BAs(110) (F-43m) on a B6P(0001) (R-3m) substrate | ML-r2SCAN+rVV10 (remark: this method failed a lab check) | work of separation 3.10 J m⁻²
Ca3BiN(110) (Pm-3m) on a MoSe2(0001) (P6_3/mmc) substrate | ML-r2SCAN+rVV10 (remark: this method failed a lab check) | work of separation 0.54 J m⁻²